According to ML-HSE06 + spin-orbit coupling, Al0.1875Ga0.8125As0.625P0.375/Al0.8125Ga0.1875As0.125P0.875 on GaAs(110) has a predicted energy gap of Al$_{0.8125}$Ga$_{0.1875}$As$_{0.125}$P$_{0.875}$ of 1.98 eV.